crystal, space group, system, theory, remark, result
Fe2Ta3Mg, P-3m1, "neutral V_Ta center, Ta-rich", ML-DFT (r2SCAN), -, formation energy E_f 2.4 eV
Cs2NaBi10N3F24, I4/mmm, -, ML-DFT (r2SCAN), -, hole effective mass mh* 3.1 m₀
Rb3Ta(SO2)(HfN)4·H2O, P-1, "(100) surface, from the bulk band edges", ML-hybrid DFT (HSE06), -, valence band maximum below the vacuum level 2.1 eV
Er4Si3O12, I-43d, -, ML-DFT (r2SCAN), -, average linear thermal expansion coefficient at 300 K 4 10⁻⁶/K
SrZnB3, Pnma, -, ML-r2SCAN+rVV10, -, shear modulus 72 GPa
ZnIn, P4/nmm, -, ML-DFT (PBEsol), -, shear modulus 14 GPa
Ca2MgC6O6P6, R-3, -, ML-DFT (r2SCAN), -, clamped-ion dielectric permittivity ε(∞) 4.1
In0.875Ga0.125As0.8125P0.1875/AlAsSb (56.25% Sb) (substrate: In0.625Al0.375As(001)), -, -, ML-HSE06 + spin-orbit coupling, this method failed a lab check, conduction band lineup (AlAs0.4375Sb0.5625 measured from In0.875Ga0.125As0.8125P0.1875) 1.0 eV